# Surrogate-model predictions for materials that may not exist (not simulated directly)

When tetragonal V5GaFe16Co6 in P4/mmm is calculated with ML-r²SCAN, the ω_p is 3.24 eV. We ran ML-r²SCAN+rVV10 with HSE06 band edges on K2O(111) [Fm-3m] covered by RuO2(100) [P42/mnm] (remark: this method failed a lab check) and found that its electron injection barrier is 2.59 eV. When monoclinic Rh8Pt2Zn in C2/m is calculated with ML-r²SCAN, the ω_p is 3.83 eV. When orthorhombic LaCu5As2 in Immm is calculated with ML-r²SCAN, the B_0 is 109 GPa.